| Formula | Functional | Remark | Work of separation [J/m²] |
|---|---|---|---|
| Pm-3m KMnF3(110) on Pnma Ca3SiO(001) | ML-r²SCAN+rVV10 | this method failed a lab check | 1.21 |
| orthorhombic Pd₂B(101)/orthorhombic Ag₂SeO₄(001) interface | ML-r²SCAN+rVV10 | this method failed a lab check | 1.53 |